These calculated values have been blurred a little, so none is exact

ferroelectric orthorhombic HfO2, La_Hf-N_O pair; approximate HSE06; binding energy (Fermi level at the conduction band's bottom) -0.28 eV